Estimates, from a fitted model

# ML-estimated average atomic volume [Å³]; ML-estimated formation enthalpy [eV/atom]
CdZnSi2Se6 is 24.5, -0.67
Cs3P2Cl9 is 30.8, -1.46
Na2CsAsS4 is 27.6, -0.99
Pr4Sc6Mn6O27 is 11.30, -3.07
HfSe is 19.07, -1.28
MgSr3P2O9 is 12.66, -3.25
Tb3TiBi5 is 27.1, -0.79
GaPdV2 is 14.09, -0.38
SrTb2Mn2O7 is 12.30, -3.07
YTlPt is 21.7, -0.85
OsBi6SrI12 is 39.8, -0.52
MgSi2Se2O6F6 is 12.94, -2.44
CrBrO5 is 15.40, -0.82
HoCu2Sn (Fm-3m) is 18.00, -0.48
Mo4Rb3As4O22 is 15.20, -1.84
PbSbTe3 is 32.6, -0.20
PrLiCl4 is 24.0, -2.53
La5NiGdO10 is 14.56, -3.46
SbBiO3 is 16.43, -1.36
Br2HNF4 is 17.50, -0.54
Cr2LuGdC3 is 13.15, -0.43
NiVSrP2O9 is 12.12, -2.58
CrCeAsN is 16.55, -1.15
BMg3O7P is 10.38, -3.00